Estimates, from a fitted model

Columns: ML-estimated high-frequency dielectric constant; ML-estimated band gap [electron volts]
CaTb2O4 3.95 5.1
Pa-3 PbI4 6.8 1.6
ordered ZnTe0.125S0.875 5.4 3.1
Cr0.1FeMo1.9O10 4.25 1.9
P2/c ErNbO4 4.61 4.8
ordered Cs1.5Na0.5WO4 2.81 5.3
MgIn0.1I1.9 4.25 3.8
Bi2Se0.39S2.61 15.3 0.9
Ca7TiAsN5 6.0 1.8
P63mc Al0.85In0.15N 4.43 4.5
HgH2Br4 3.69 3.5
KLa2AsO6 3.59 4.7
Sr4AlCN5 4.49 2.7
Sr2Cd(ClO)2 3.51 3.7
Li3MgTl3I2O12 3.83 3.4
V4SnS8 12.7 0.24
Ca7YO12 3.39 4.7
In2Fe0.96Ni0.04S4 6.9 1.4
K3BiBr6 3.40 2.8
Cs3Rb3Mn2Cl10 2.57 5.2
Zn6Cr2SeS8 6.2 2.1
Mg2B2PbO6 3.31 4.4
Sr2Cu0.25Mn0.75P2O8 2.79 2.9
Hf7S12 7.5 1.5
PbSn0.1Ti0.9O3 5.8 3.7
TbYO3 3.87 5.4
monoclinic PbMnF4 (Cc) 2.69 5.1
Sm2Tl4CuSn2Se10 8.9 1.1
Al0.92In0.08N 4.31 5.1
Fe0.18Cu0.82Sc2S4 7.6 1.3
P-31c MgMnTeO6 4.35 2.3
HgGeN2 6.5 1.6